# Surrogate-model predictions for possibly hypothetical materials

Within ML-BEEF-vdW, on RPBE's structures, the (010) facet of Ga$_{12}$Ge$_{12}$W$_{10}$CN (Cmmm) is found to have a CO adsorption energy (BEEF-vdW) of -0.82 eV. Ca$_{2}$Cs$_{3}$Br$_{3}$Cl$_{4}$ (Immm) was studied in ML-r²SCAN+rVV10, where its ΔE$_{f}$ equals -2.46 eV/atom. Within ML-r²SCAN+rVV10, amorphous S$_{41}$Sb$_{23}$Se$_{36}$ (remark: a learned potential made the glass) is found to have a material density of 4.05 g/cm^3. Within ML-r²SCAN+rVV10 with HSE06 band edges, the VSe$_{2}$/MoSSe monolayer (S side down) junction (remark: this method failed a lab check) is found to have an electron injection barrier of 0.77 eV. In$_{3}$Pt$_{12}$Fe (P4/mmm) was studied in ML-r²SCAN, where its ΔE$_{f}$ equals -0.40 eV/atom. FeMn$_{2}$GeN (P4/mmm) was studied in ML-r²SCAN, where its ω$_{p}$ equals 3.25 eV. Zn-site Ag in ZnYCsSe$_{3}$ (Cmcm) (defect formation energy minimized over growth conditions) was studied in ML-r²SCAN+rVV10 with HSE06 band edges (remark: further charges may be stable), where its defect formation energy at mid-gap equals -0.24 eV. the ThNI bilayer was studied in ML-r²SCAN+rVV10 (remark: this method failed a lab check), where its work of adhesion (W$_{ad}$) equals 0.277 J/m^2. the PrMg$_{2}$(100)/AgGaTe$_{2}$(101) interface was studied in ML-r²SCAN+rVV10 (remark: this method failed a lab check), where its ideal work of separation (W$_{sep}$) equals 1.83 J/m^2. S on Al's site in Zn2Al2S5 (C2/m) (in the growth that favours it most) was studied in ML-r²SCAN+rVV10 with HSE06 band edges (remark: further charges may be stable), where its defect formation energy at mid-gap equals 1.18 eV. The (20-1) facet of Sc$_{6}$AsSe$_{3}$S$_{2}$ (C2/m) was studied in ML-r²SCAN+D4, where its E$_{vac}$ − E$_{F}$ equals 3.19 eV. H$_{3}$PO$_{2}$ (C2) was studied in ML-r²SCAN+rVV10, where its elastic shear modulus equals 8.3 GPa. Within ML-r²SCAN+rVV10, amorphous Si$_{0.93}$Ge$_{0.07}$O$_{2}$ (remark: a learned potential made the glass) is found to have a per-atom formation energy of -2.88 eV/atom. Within ML-r²SCAN+rVV10, amorphous La$_{0.92}$Zn$_{0.08}$O$_{1.46}$ (remark: a learned potential made the glass) is found to have a per-atom formation energy of -3.52 eV/atom. the interface of In$_{x}$Ga$_{1-x}$As (x = 0.6875) with InAs$_{1-x}$P$_{x}$ (x = 0.3125) grown on GaSb(001) was studied in ML-HSE06 + SOC (remark: this method failed a lab check), where its barrier height for holes going from In$_{0.6875}$Ga$_{0.3125}$As to InAs$_{0.6875}$P$_{0.3125}$ equals 0.17 eV. Pm-3m NdHg(100) on Pm-3m BaSnO3(110), fit 2 was studied in ML-r²SCAN+rVV10 with HSE06 band edges (remark: this method failed a lab check; 4f levels left out), where its electron injection barrier equals -0.86 eV.